Machine-learning estimates for materials that may not exist (not first-principles results)

Cu2C5NH4SCl (space group I-42m) by ML-r²SCAN → electron effective mass 2.9 electron masses
Cu6Mg2Ca2B9 (space group R-3m), (0001) surface plane by ML-r²SCAN → surface energy 1.21 J/m²
amorphous Ag51Nb28P21 oxide by ML-r2SCAN with HSE06's shift (remark: a learned potential made the glass; this method failed a lab check) → estimated Tauc gap 3.62 eV
NbTaNa2O6 (space group R3), V_{O} by ML-DD-RSH-CAM (remark: further charges may be stable) → transition level above valence band (+1/0) 5.32 eV
KC6O3NH2Br2 (space group P-1), K migration by the vacancy mechanism, charge: 1, path: the easiest by ML-HSE06 on a learned potential's paths → migration barrier 0.45 eV
Rh10Ni3Al6Sr3 (space group I4/mmm), aluminum–rhodium anti-site defect pair, charge: 0 by ML-r²SCAN → energy to exchange two nearby atoms 1.07 eV
Ga4Mg4Ca3 (space group Immm) by ML-r²SCAN → bulk modulus 44.2 GPa
NiScBC (space group P4/nmm), (111) surface plane by an ML model of the study of adsorption in HSE06 (starting from r2SCAN's structures) → adsorption energy of CO by HSE06 -1.63 eV